ML estimates for known or invented materials (not simulated directly)

Compound  Symmetry  Functional  Remark  Predicted band gap [eV]
HoB18Br29N2Cl2  P-1, #2  ML-HSE06  4f levels left out  3.9
Mg4AlSbS4  Cmc21, #36  ML-HSE06  -  2.6
Al2Se2S  Imm2, #44  ML-HSE06  -  3.1
La5Te4S4  C2/m, #12  ML-HSE06  -  0.3
ordered ZnI2.5Cl0.5  Pmma, #51  ML-GW (G0W0 from HSE06)  -  3.4
Sc8V3Ag2Te6S4  P1, #1  ML-HSE06  -  0.2
Li5ReB12H19  P63/mmc  ML-HSE06  -  2.2
CsMoO3F  P-1, #2  ML-QSGW  -  8.1
C10H5IO3  P-1  ML-HSE06  -  3.0
Sc3PdPtIn3  P-6, #174  ML-HSE06  -  0.0
Ca5SrMo4O18  C2, #5  ML-HSE06  -  4.6
BaCa2Tc2O7  I4/mmm, #139  ML-HSE06  -  2.8
Li3Ga2AgTe5  I-42d  ML-evGW0  -  2.8
Cs2PtSe2  Pbam, #55  ML-HSE06  -  2.1
Ca2Rh3P3  I-4  ML-HSE06 with spin-orbit coupling  -  0.0
BaPbLa2Al2O8  P21, #4  ML-HSE06  -  4.9